Estimates, from a fitted model

# ML-estimated bulk modulus [GPa]
Mg<sub>2</sub>TaGaN<sub>4</sub>, 150
Mg0.99Mn0.01O2H2, 41
Ag<sub>0.93</sub>Ge<sub>0.07</sub>, 100
TlSb<sub>0.5</sub>Ru<sub>0.5</sub>O<sub>2</sub> (R-3m), 43
Ba<sub>2</sub>CdF<sub>17</sub>NaSb<sub>2</sub>, 33
CrN12, 10
ZnBiO<sub>2</sub>Br, 48
PdIrAs, 200
ErNi4Sb, 150
Fe<sub>2.925</sub>Ca<sub>0.081</sub>Mg<sub>0.069</sub>Al<sub>1.881</sub>Sc<sub>0.019</sub>Si<sub>3</sub>O<sub>12</sub>, 180
Nd<sub>1.2</sub>La<sub>0.8</sub>Ti<sub>2</sub>O<sub>7</sub>, 150
Bi7Mo3, 63
Ba2Ir, 25
Cs<sub>2</sub>Hf<sub>0.75</sub>Ti<sub>0.25</sub>Cl<sub>6</sub>, 13
BaFeF<sub>3</sub>, 77
CeTi<sub>2</sub>C<sub>3</sub>Se, 130